Estimates, from a fitted model

The ML-estimated elastic modulus of Zr2V2C3N is close to 404 GPa.